Machine-learning estimates, not calculations

surrogate HSE predicts that As on O's site next to Mg on Al's site in alpha-Al2O3 (R-3c) has a complex binding energy (energy released on pairing) for p-type limit, EF = Ev of 2.38 eV.

ML-HSE predicts that a defect pair of the Co interstitial and substitutional Se in silicon (Si) (remark: shallow levels aren't counted) has a charge-state transition level (+2/+1) referenced to the VBM of 0.12 eV.

ML-predicted r²SCAN gives B diffusing interstitially in gallium(III) nitride (GaN) (-1 charge state) a migration barrier of 1.82 eV.

ML-HSE gives a defect pair of the vanadium interstitial and La incorporated on the Ca sublattice in cubic calcium fluoride (CaF2) (Fm-3m) a complex binding energy (energy released on pairing) for La(Ca) (q = +1) + vanadium(i) (q = +2) → (La(Ca)-vanadium(i)) (q = +3) of -0.94 eV.

ML-predicted HSE predicts that a defect pair of the Cl interstitial and Sn incorporated on the Zn sublattice in zinc telluride (ZnTe) (remark: shallow levels aren't counted) has a charge-state transition level (+1/-1) referenced to the VBM of 1.27 eV.

estimated HSE gives a defect pair of the Cl interstitial and Si incorporated on the In sublattice in indium(III) phosphide (InP) (remark: shallow levels aren't counted) a charge-state transition level (+2/0) under the CBM of 0.81 eV.

estimated HSE gives a defect pair of Si incorporated on the O sublattice and S incorporated on the O sublattice in monoclinic zirconium oxide (P21/c) a complex binding energy (energy released on pairing) for S(O) (q = 0) + Si(O) (q = +6) → (S(O)-Si(O)) (q = +6) of 1.27 eV.

ML-HSE predicts that a defect pair of Zn incorporated on the Al sublattice and P incorporated on the Al sublattice in rhombohedral lanthanum aluminum oxide (R-3c) has a complex binding energy (energy released on pairing) for neutral defects of 3.69 eV.

ML-estimated HSE predicts that a defect pair of Ga incorporated on the Ti sublattice and As incorporated on the O sublattice in rutile (titania) has a complex binding energy (energy released on pairing) for As(O) (q = +5) + Ga(Ti) (q = -1) → (As(O)-Ga(Ti)) (q = +4) of 1.02 eV.

ML-estimated HSE predicts that Be on Hf's site next to Lu on Hf's site in monoclinic HfO2 (P21/c) has a complex binding energy (energy released on pairing) for Be(Hf) (q = +1) + Lu(Hf) (q = 0) → (Be(Hf)-Lu(Hf)) (q = +1) of 1.22 eV.

ML-estimated r²SCAN predicts that Cr diffusing interstitially in rutile germanium oxide (+4 charge state) has a migration barrier of 1.54 eV.

estimated HSE predicts that Be on Hf's site next to N on O's site in HfZrO4 (Pc) (an ordered alloy) has a complex binding energy (energy released on pairing) for Be(Hf) (q = -1) + N(O) (q = +3) → (Be(Hf)-N(O)) (q = +2) of 3.81 eV.

ML-HSE gives a defect pair of Si incorporated on the W sublattice and Ba incorporated on the W sublattice in 2H-tungsten diselenide (P63/mmc) a complex binding energy (energy released on pairing) for Ba(W) (q = 0) + Si(W) (q = 0) → (Ba(W)-Si(W)) (q = 0) of 1.37 eV.

ML-predicted HSE predicts that vacancy-assisted diffusion of substitutional Br on O sites in rhombohedral lithium tantalate (-1 charge state) has a migration barrier of 3.88 eV.

surrogate HSE gives a defect pair of the Cl interstitial and Zr incorporated on the Al sublattice in aluminum nitride (AlN) a complex binding energy (energy released on pairing) for neutral defects of 2.69 eV.

ML-HSE gives a defect pair of Pd incorporated on the Ge sublattice and Ga incorporated on the Si sublattice in zincblende GeSi (F-43m) (compositionally ordered alloy) a complex binding energy (energy released on pairing) for Ga(Si) (q = -1) + Pd(Ge) (q = 0) → (Ga(Si)-Pd(Ge)) (q = -1) of 0.3 eV.

ML-estimated HSE predicts that La on Si's site next to interstitial H in β-Si3N4 (P63/m) has a complex binding energy (energy released on pairing) for EF = Ev + Eg/2 of 1.61 eV.

ML-estimated HSE predicts that O on Si's site next to interstitial K in alpha-quartz SiO2 (P3221) has a complex binding energy (energy released on pairing) for O(Si) (q = -2) + K(i) (q = +1) → (O(Si)-K(i)) (q = -1) of 4.22 eV.

ML-estimated HSE gives a defect pair of Se incorporated on the O sublattice and Ge incorporated on the Ga sublattice in monoclinic gallia (remark: shallow levels aren't counted) a charge-state transition level (+3/+1) under the CBM of 3.21 eV.

ML-predicted HSE predicts that a defect pair of a vacant Zn site and S incorporated on the Se sublattice in zinc(II) selenide (ZnSe) has a complex binding energy (energy released on pairing) for S(Se) (q = 0) + Va(Zn) (q = -1) → (S(Se)-Va(Zn)) (q = -1) of 0.25 eV.

ML-HSE gives Au on C's site next to interstitial Mn in 4H-SiC (P63mc) a complex binding energy (energy released on pairing) for Au(C) (q = -2) + Mn(i) (q = 0) → (Au(C)-Mn(i)) (q = -2) of 1.94 eV.

ML-predicted HSE gives a defect pair of a C self-interstitial and substitutional Au in diamond (carbon) a complex binding energy (energy released on pairing) for Au(C) (q = -2) + C(i) (q = -1) → (Au(C)-C(i)) (q = -3) of 2.76 eV.

ML-estimated HSE gives interstitial Co next to interstitial O in zinc-blende GaSb (F-43m) a complex binding energy (energy released on pairing) for Co(i) (q = +1) + O(i) (q = 0) → (Co(i)-O(i)) (q = +1) of 0.23 eV.

ML-HSE gives a defect pair of Te incorporated on the As sublattice and Nb incorporated on the Al sublattice in aluminum arsenide (AlAs) (remark: shallow levels aren't counted) a charge-state transition level (+1/0) under the CBM of 0.39 eV.

ML-estimated r²SCAN predicts that Sb diffusing interstitially in bulk 2H-tungsten disulphide (+1 charge state) has a migration barrier of 1.08 eV.

estimated HSE predicts that As on Sc's site next to Sb on Sc's site in cubic Sc2O3 (Ia-3) has a complex binding energy (energy released on pairing) for As(Sc) (q = +2) + Sb(Sc) (q = +2) → (As(Sc)-Sb(Sc)) (q = +4) of -0.6 eV.

surrogate HSE gives a defect pair of substitutional N and substitutional Cd in germanium (Ge) a complex binding energy (energy released on pairing) for n-type limit, EF = Ec of 0.87 eV.

surrogate HSE gives a defect pair of the C interstitial and Mg incorporated on the Ga sublattice in gallium(III) arsenide (GaAs) a complex binding energy (energy released on pairing) for p-type limit, EF = Ev of 1.1 eV.

ML-r²SCAN gives vacancy-assisted diffusion of substitutional Li on Ti sites in titanium mononitride (TiN) a migration barrier of 3.13 eV.

ML-estimated HSE predicts that a defect pair of a vacant Zr site and Ta incorporated on the Zr sublattice in zircon (ZrSiO4) has a complex binding energy (energy released on pairing) for Ta(Zr) (q = +1) + Va(Zr) (q = -4) → (Ta(Zr)-Va(Zr)) (q = -3) of 1.33 eV.

surrogate HSE predicts that a defect pair of a N self-interstitial and Ca incorporated on the B sublattice in hexagonal boron nitride has a complex binding energy (energy released on pairing) for Ca(B) (q = +1) + N(i) (q = 0) → (Ca(B)-N(i)) (q = +1) of 2.93 eV.

ML-r²SCAN predicts that P migration by the interstitial mechanism in La2O3 (P-3m1) (hexagonal, charge +3) has a migration barrier of 1.88 eV.